Surrogate-model predictions

Fm-3m CeO2(111)/P-3m1 MgAl2C2(0001) interface by surrogate r2SCAN+rVV10 => work of separation 1.6 J/m²
Fd-3m SrPd2(111) on P4mm BaTiO3(100) by surrogate r2SCAN+rVV10 (remark: this method failed a lab check: work of separation) => work of separation 1.6 J/m²
Pnma CaZrO3(100) on Cmc21 Bi2GeO5(100) by surrogate r2SCAN+rVV10 => work of separation 2 J/m²
Pbcn W2C(101)/P4_2/mnm TiO2(100) interface by surrogate r2SCAN+rVV10 (remark: this method failed a lab check: work of separation) => work of separation 2 J/m²